Surrogate-model predictions

| Formula | Method | Remark | Result |
|---|---|---|---|
| I4/mcm Hf2Ge(112) on R3m InSe(0001) | ML-estimated r²SCAN+rVV10 | this method failed a lab check: work of separation | work of separation (WoS) 1.66 J/m² |
| indium monotelluride (110) [Fm-3m]/LaCuO3(11-20) [R-3c] junction | ML-estimated r²SCAN+rVV10 | - | work of separation (WoS) 1.37 J/m² |
| pentatitanium trisilicide (10-10) [P6_3/mcm]/RbErO2(10-14) [R-3m] junction | ML-estimated r²SCAN+rVV10 | this method failed a lab check: work of separation | work of separation (WoS) 1.67 J/m² |
| I4/mmm Y2BiO2(001) on I41/amd Sn(101) | ML-estimated r²SCAN+rVV10 | - | work of separation (WoS) 2.1 J/m² |
| CaAg(001) [Cmcm]/titanium carbide (100) [Fm-3m] junction | ML-estimated r²SCAN+rVV10 | - | work of separation (WoS) 1.66 J/m² |
| Pmmn Cu3Ge(100) on P63/m AcCl3(10-10) | ML-estimated r²SCAN+rVV10 | this method failed a lab check: work of separation | work of separation (WoS) 0.33 J/m² |
| P6/mmm BaAg5(0001) on Pnma LaYO3(110) | ML-estimated r²SCAN+rVV10 | this method failed a lab check: work of separation | work of separation (WoS) 1.22 J/m² |
| hafnium oxide (111) (baddeleyite structure)/lead(001) interface | ML-estimated r²SCAN+rVV10 | this method failed a lab check: a work of adhesion's change between two substrates | interfacial cleavage energy 0.45 J/m² |
| ThGe(100) [Fm-3m]/SrZn2As2(0001) [P-3m1] junction | ML-estimated r²SCAN+rVV10 | this method failed a lab check: work of separation | work of separation (WoS) 1.23 J/m² |
| Cmcm HfGe2(010) on Pnma HfSi(210) | ML-estimated r²SCAN+rVV10 | - | work of separation (WoS) 2.86 J/m² |
| V3S(100) [I-42m]/molybdenum(100) [Im-3m] junction | ML-estimated r²SCAN+rVV10 | - | work of separation (WoS) 4.85 J/m² |
| copper dialuminide (101) [I4/mcm]/scandium disilicate (010) [C2/m] junction | ML-estimated r²SCAN+rVV10 | this method failed a lab check: work of separation | work of separation (WoS) 1.28 J/m² |